ML-hybrid DFT (HSE06) gives the (10-11) surface of Li6LaAs3 (R3m) (from the bulk band edges) an ionization energy of 3.34 eV.
ML-r2SCAN+rVV10 gives Au (001)/MgTiO$_{3}$ (0001) (ilmenite structure) (remark: this method failed a lab check) a work of separation of 0.77 J/m².
ML-hybrid DFT (HSE06) gives vanadium at the calcium position in olivine-type calcium thiosilicate (remark: further charges may be stable) a transition level above valence band (+1/0) of 1.28 eV.
ML-DFT (r2SCAN) gives triclinic CrRuRh$_{2}$InP$_{12}$ (P$\bar{1}$) a shear modulus of 105 GPa.
ML-DFT (r2SCAN) predicts that hexagonal zinc niobium tungsten nitride (Zn$_{18}$NbW$_{17}$N$_{36}$) (P$\bar{6}$m2) has a shear modulus of 126 GPa.
ML-HSE06 + spin-orbit coupling predicts that Al0.1875In0.8125P/AlP0.5Sb0.5 on InP(110) (remark: this method failed a lab check) has a hole barrier from the first layer into the second of -0.42 eV.
ML-r2SCAN+rVV10 predicts that trigonal C$_{18}$H$_{8}$F$_{2}$Se$_{2}$ (P3m1) has a mean electron mass of 2.00 m_e.
ML-r2SCAN+rVV10 predicts that orthorhombic TiSi (001) with a rhombohedral RbLaSe$_{2}$ (0001) overlayer (remark: this method failed a lab check) has a work of separation of 0.26 J/m².
ML-r2SCAN+U gives monoclinic AgW(PO$_{4}$)$_{2}$ (C2/m) a shear modulus of 26.0 GPa.
ML-DFT (r2SCAN) predicts that the (102) facet of tetragonal Ga-Pd-In compound Ga$_{2}$PdIn (P4/mmm) has a work function of 4.26 eV.
ML-DFT (r2SCAN) predicts that a neutral nitrogen monovacancy (V$_{N}$) in hexagonal yttrium gallium nitride (Y$_{4}$GaN$_{3}$) (P6$_{3}$/mmc) (N-rich) has a defect formation energy of 4.40 eV.
ML-hybrid DFT (HSE06) gives cubic Te$_{8}$Pt$_{3}$RhAu$_{2}$ (F$\bar{4}$3m) an estimated band gap of 0.00 eV.